ML-r2SCAN+rVV10 with HSE06 band edges predicts that the Sn (100)–tetragonal zirconia-structured ZrO$_2$ (001) interface has an E$_c$ − E$_F$ at the interface of 1.07 eV.

ML-r2SCAN gives monoclinic Ti$_{10}$Hg$_7$N$_6$ (titanium mercury nitride) (P2/m) a shear modulus of 57 GPa.

an ML model of a dielectric-dependent hybrid + SOC gives KTaO3/NaTaO3 on SrSn0.75Ti0.25O3(001) (remark: this method failed a lab check) a valence-band edge of KTaO$_3$ above that of NaTaO$_3$ of 0.01 eV.

ML-r2SCAN+D4 gives a (10$\bar{1}$1)-oriented surface of trigonal Zn(CO$_3$)$_2$ (P$\bar{3}$) a specific surface energy of 0.31 J/m².

ML-r2SCAN gives a neutral N vacancy in Zr3TiN5 (I4/m) (N-rich) an E$_f$ of 2.95 eV.

ML-HSE06 + SOC gives the junction between GaAs and Ga$_{0.125}$Al$_{0.875}$P on GaAs(001) (remark: this method failed a lab check) a valence-band edge of GaAs above that of Al$_{0.875}$Ga$_{0.125}$P of 0.84 eV.

ML-r2SCAN predicts that the interchange of one S atom and one Se atom in cubic ordered CdSe$_{0.75}$S$_{0.25}$ (P$\bar{4}$3m) (charge: 0) has a site-exchange energy for two neighboring atoms of 0.01 eV.

ML-r2SCAN predicts that a-SiO$_2$/(Sr,Y)O$_x$/a-HfO$_2$ (Sr:Y = 50:50 in the interlayer) (remark: a learned potential made the glass; this method failed a lab check; the HfO2 is largely crystalline) has a ΔV$_T$ of -0.839 V.

ML-r2SCAN predicts that monoclinic Ni$_8$InSi$_2$ (nickel indium silicide) (C2/m) has a shear modulus of 59 GPa.

ML-r2SCAN with HSE06's shift predicts that amorphous Si79Ca15Al6 oxynitride with 31% N (remark: a learned potential made the glass; this method failed a lab check) has an estimated E$_{Tauc}$ of 5.51 eV.

ML-r2SCAN gives the interchange of one Nb atom and one V atom in rhombohedral Li$_8$VNb$_7$O$_{24}$ (lithium vanadium niobium oxide) (R3) (charge: 0) a site-exchange energy for two neighboring atoms of 0.10 eV.

ML-r2SCAN gives monoclinic La$_2$GeS$_5$ (P2$_1$/c) an ε$_{inf}$ of 6.42.

ML-r2SCAN predicts that amorphous silicon yttrium oxynitride (Y/(Si+Y) = 0.13, N/(N+O) = 0.05) (remark: a learned potential made the glass) has a ΔE$_f$ of -2.89 eV atom⁻¹.

ML-r2SCAN gives a (01$\bar{1}$2)-oriented surface of rhombohedral NaTaO$_3$ (sodium tantalum oxide) (R$\bar{3}$) an ionization potential of 6.39 eV.

ML-r2SCAN+rVV10 with HSE06 band edges gives hexagonal GaN (11$\bar{2}$0) on a CuGaS$_2$ (110) substrate a valence-band edge of GaN above that of CuGaS$_2$ of -1.02 eV.

ML-r2SCAN gives monoclinic Ca-Au-Zn compound CaAuZn$_{11}$ (C2/m) an incompressibility of 87 GPa.

ML-r2SCAN gives monoclinic K$_3$TaNb$_2$Bi$_6$Se$_{18}$ (Pc) an ε$_∞$ (r2SCAN) of 10.8.

ML-HSE06 gives scheelite-type NaBiW$_2$O$_8$ (I$\bar{4}$) an ε$_{inf}$ of 4.25.

ML-RPBE gives the (001) surface of BaCuRuO5 (P-1) a DFT (RPBE) adsorption energy for C* of 3.32 eV.

ML-r2SCAN+rVV10 predicts that tetragonal MgTb$_2$SeS$_3$ (P4$_1$) has a shear modulus of 33.6 GPa.

ML-r2SCAN gives RbCrVO4 (Cm) an estimated energy gap of 0.89 eV.

ML-r2SCAN with HSE06 band edges predicts that NbCrN/InP (100) (remark: this method failed a lab check) has an E$_c$ − E$_F$ at the interface of 0.26 eV.

ML-r2SCAN+rVV10 gives amorphous hafnium lanthanum oxynitride (La/(Hf+La) = 0.32, N/(N+O) = 0.48) (remark: a learned potential made the glass) a gravimetric density of 8.55 g/cm³.

ML-r2SCAN, quasi-harmonic to first order predicts that monoclinic Ba-Ir-Sn compound BaIrSn (P2$_1$/c) has a mean linear thermal expansion coefficient at 300 K from r2SCAN of 10.6 10⁻⁶/K.